C12H17PS3 in P21, Li on P's site by ML-HSE06 (remark: further charges may be stable) => acceptor ionization energy (0/-) 2.01 eV
CaAg/diamond(001) by ML-r2SCAN with HSE06 band edges (remark: this method failed a lab check) => electron barrier height 4.37 eV
a-Ta2O5-BaO-HfO2 (molar ratio 41.8:35.5:22.7) by ML-r2SCAN (remark: a learned potential made the glass) => static relative permittivity 16.4
P-6m2 NbN(10-11)/Fm-3m Mg2Ge(111) interface by ML-r2SCAN+rVV10 (remark: this method failed a lab check) => ideal work of separation 2.18 J/m^2
double-layer VZr2Te3 by ML-r2SCAN+rVV10 (remark: this method failed a lab check) => W_sep 0.394 J/m^2
orthorhombic Ni3Cu13 in Amm2 by ML-r2SCAN => incompressibility 175 GPa
trigonal YSrPd2In2 in P-3m1 by ML-r2SCAN => formation enthalpy -0.75 eV atom⁻¹
S3O2 in P21/m by ML-r2SCAN => average electron effective mass 1.98 m_0